Note: every value here is a machine-learned estimate of the named method's result; none was calculated or measured. Some random noise has been added.

The segregation energy (negative when the best interface site is more stable than a site inside the semiconductor) that ML-estimated DFT-r2SCAN assigns to the Cr_i defect at the interface between Ni3Ge (Cu3Au type) and Ge(110) (remark: an idealized interface) is -3.0 eV.
For the binding energy Eb for neutral defects (positive if bound) of the W-Sn pair (W_{i}–Sn_{Ge}) in zinc-blende Si0.5Ge0.5 (F-43m, modeled as an ordered alloy), ML-estimated DFT-HSE06 yields 0.09 eV.
ML-estimated DFT-HSE06 E$_{b}$ (neutral pair from neutral constituents, positive means attraction) for a complex of silicon on the oxygen site and hafnium on the indium site in IGZO (P2/m, No. 10, ordered alloy): 0.34 eV.
Entry for Cu(111) deposited over 9.4 hydrogen atoms per square nanometre on MgGa2O4(001) (spinel structure) (remark: not checked against measurements): ML-estimated DFT-r2SCAN work of separation = 0.30 J/m^2.
Density functional theory with ML-estimated DFT-HSE06 puts the interstitial trapping energy for the complex formed when an interstitial ruthenium atom joins a cluster of four Bi substituted next to a vacancy in silicon-I (remark: all defects neutral) at about 0.7 eV.
In the ML-estimated r2SCAN+rVV10 description of the Cu(001)/TaN(001) (rock salt structure) interface after the addition of manganese at 2.1 atoms per nm² (remark: this method has passed no lab check, and failed one on pairs that react), the relaxed work of separation (cost per unit area of detaching the film, with the impurity on the more favourable face) is 3.27 J/m^2.
ML-estimated DFT-HSE06 predicts the binding energy (positive if bound) for neutral defects for Ga on Ge's site next to Mo on Ge's site in diamond-cubic Ge (Fd-3m) to be about -0.1 eV.
The ML-estimated DFT-HSE06 pair binding energy for neutral defects (energy cost of separating the pair) for the (N<sub>i</sub> + Pt<sub>i</sub>) complex in cubic In<sub>2</sub>O<sub>3</sub> is 2.7 eV.
This section concerns the Sn(100)/MoB2(10-14) (rhombohedral MoB2 structure) interface after the addition of 4.3 atoms/nm² of aluminum (remark: not checked against measurements), whose relaxed work of separation (impurity left on the energetically preferred surface) in ML-estimated DFT-r2SCAN is about 1.0 J/m^2.
For reference, the ML-estimated DFT-r2SCAN dopant segregation energy for the nickel interstitial at the junction of amorphous Y0.8Al0.2O1.5 and Si(100) (remark: an idealized interface; a learned potential made the glass) is about -0.1 eV.
Entry for the Bi(0001)/BaO-terminated BaTiO3(001) (cubic perovskite structure) junction incorporating 11.7 atoms of sulfur per square nanometre (remark: this method failed a lab check: a work of adhesion's change between two substrates): ML-estimated r2SCAN+rVV10 film-substrate work of separation (including relaxation, with the impurity remaining on the surface where it is more stable) = 0.4 J/m^2.
For the boron-on-Si substitution located at the SiGe(110)/TaMoN (relaxed from COD 1525430) boundary (remark: an idealized interface), we find the ML-estimated DFT-r2SCAN dopant segregation energy (positive if the dopant prefers the semiconductor interior to every interface site) to be -0.70 eV.
In this work, the bulk-to-interface transfer energy (dopant energy at the best interface site minus that in the semiconductor) for the BaSi/Si(100) heterointerface hosting interstitial tantalum (remark: an idealized interface) at the ML-estimated DFT-r2SCAN level is about -1.41 eV.
As for a vacancy of Ga next to W on Ga's site in InGaZnO4 (P2/m, an ordered alloy), the binding energy (positive if they attract) (between neutral defects) with ML-estimated DFT-HSE06 comes out at 4.0 eV.
The ML-estimated DFT-r2SCAN number for the interface segregation energy (lowest-energy interface site minus semiconductor bulk site) of the molybdenum interstitial at the Si(100) face beneath a layer of ZrGe2 (remark: an idealized interface) is -1.39 eV.
In this work, the relaxed adhesion energy (work per area to split the interface, minimized over which surface keeps the impurity) for an overlayer of Pt(001) on ZnO(10-10) (wurtzite structure) with 3/4 ML of fluorine at the buried interface (remark: not checked against measurements) at the ML-estimated DFT-r2SCAN level is about 0.6 J/m^2.
